glaserite-type K₃O₈ScV₂ by ML-r²SCAN+rVV10 => vibrational free energy (600 K) -76 meV/atom
BiIrP (No. 14) by ML-r²SCAN => vibrational free energy (600 K) -139 meV/atom
Ca₆Mg₂O₄S₃Te (No. 77) by ML-r²SCAN+rVV10 => vibrational free energy (600 K) -95 meV/atom
Br₄SW (No. 157) by ML-r²SCAN+rVV10 => vibrational free energy (600 K) -192 meV/atom
F₅Ni₂ (No. 55) by ML-r²SCAN => vibrational free energy (600 K) -67 meV/atom
AsS₂ (No. 12) by ML-r²SCAN+rVV10 => vibrational free energy (600 K) -142 meV/atom
CsO₈V₃ (No. 11) by ML-r²SCAN => vibrational free energy (600 K) -50 meV/atom
As₃H₃O₉Sc₂ (No. 176) by ML-r²SCAN => vibrational free energy (600 K) -7 meV/atom